Estimated by a model fitted to DFT

Calculations on Na on Hf's site next to interstitial N in monoclinic HfO2 with surrogate HSE06 yield a binding energy (positive if they attract) (Na_Hf(-3) + N_i(+2) → Na_Hf–N_i(-1)) of 2.66 eV.

Calculations on the Be_In-O_i complex in cubic In2O3 with estimated HSE06 (remark: shallow levels aren't counted) yield a ε(+1/0) referenced to the valence band edge of 1.37 eV.

Calculations on a Si_Al substitution next to a copper interstitial in corundum (Al2O3) with ML-estimated HSE06 (remark: shallow levels aren't counted) yield an energy of the +3/+2 transition below the conduction band bottom of 5.83 eV.

Calculations on Ni in interstitial configuration in the +2 charge state in 4H-SiC with ML-predicted HSE06 yield a migration enthalpy of 2.43 eV.

With ML-predicted HSE06, we obtain for scandium on the silicon site paired with a vacant oxygen site in quartz (SiO2) (P3221) (remark: shallow levels aren't counted) a position of the +1/-1 level above the VBM of 4.2 eV.

With ML-estimated HSE06, we obtain for the first-neighbour pair formed by the V_Zn defect and Nb substituting for Zn in zinc-blende ZnTe (remark: shallow levels aren't counted) a (+1/0) level measured from the valence band maximum of 0.1 eV.

With estimated r2SCAN, we obtain for Ni migration by the interstitial mechanism in MoS2 (P63/mmc) (bulk 2H, charge +1) a long-range migration barrier of 0.72 eV.

With estimated HSE06, we obtain for substitutional Re on the Zr site immediately neighbouring Al occupying one Zr site in m-ZrO2 a fixed-charge binding energy for Al_Zr(-1) + Re_Zr(-2) → Al_Zr–Re_Zr(-3) of -0.16 eV.

Calculations on a complex of aluminum replacing a tungsten atom and a nitrogen atom occupying a sulfur site in 2H-WS2 (P63/mmc) with ML-HSE06 yield a binding energy of the pair in charge state -2 of -0.24 eV.

Calculations on the nearest-neighbour configuration of the Mn_i defect and a single Nb atom replacing Mg in rock-salt MgO with surrogate HSE06 (remark: shallow levels aren't counted) yield a +2/+1 ionization level above the VBM of 4.1 eV.

Calculations on substitutional Nb on the Ga sublattice paired with a vacant N site in wurtzite GaN with surrogate HSE06 yield a binding energy (positive if they attract) (Nb_Ga(0) + v_N(+1) → Nb_Ga–v_N(+1)) of 1.1 eV.

Calculations on a N atom occupying a C site paired with Zn on the C site in diamond with ML-predicted HSE06 yield a complex binding energy with E_F at mid-gap of 4.48 eV.

Calculations on Zn on Al's site next to interstitial N in wurtzite AlN (P63mc) with ML-estimated HSE06 (remark: shallow levels aren't counted) yield a 0/-1 charge-state transition energy above the VBM of 2.98 eV.

With surrogate HSE06, we obtain for the N_Se-F_i complex in bulk 2H-WSe2 a binding energy for E_F pinned at mid-gap of -0.2 eV.

With estimated HSE06, we obtain for a nearest-neighbor pair of an extra, interstitial Li atom and a Sb atom occupying a Ga site in β-Ga2O3 (C2/m) a E_B (neutral) of 0.17 eV.

With ML-estimated HSE06, we obtain for a complex of a C interstitial and a Cr atom at an interstitial site in hexagonal La2O3 (remark: shallow levels aren't counted) a transition level above valence band (+7/+6) of 1.26 eV.

Calculations on zirconium hopping via vacancies in Si (Fd-3m) (diamond-cubic, on Si's site, paired with a vacancy of Si, charge -2) with surrogate HSE06 yield a migration barrier of 2.02 eV.

Calculations on the nearest-neighbour configuration of C substituting for B and Y on the B sublattice in zinc-blende BAs with ML-estimated HSE06 (remark: shallow levels aren't counted) yield an energy of the +1/0 transition below the conduction band bottom of 0.43 eV.

With estimated HSE06, we obtain for the Sc_Y substitutional defect and a single P atom replacing O side by side in cubic Y2O3 (Ia-3) a binding energy for all-neutral constituents of 0.52 eV.

Calculations on substitutional Hf on the La sublattice beside Cl in place of one O atom in rhombohedral perovskite LaAlO3 with surrogate HSE06 yield a binding energy (Fermi level at the valence band's top) of 0.14 eV.

Calculations on Na substituting for Ca beside a Li_Ca substitution in CaF2 (Fm-3m) with estimated HSE06 yield a neutral binding energy of 0.8 eV.

Calculations on the vanadium interstitial complexed with a Hf-for-Si substitution in beta-Si$_3$N$_4$ with ML-predicted HSE yield a binding energy (positive if they attract) (Fermi level at the valence band's top) of 0.34 eV.

With ML-predicted r2SCAN, we obtain for diffusing Br interstitials carrying total charge -1 in bixbyite Sc2O3 a migration energy of 1.6 eV.

Calculations on P-site Ga with an adjacent P vacancy with charge +3 in InP (zinc-blende) with ML-predicted r2SCAN yield a migration barrier of 1.98 eV.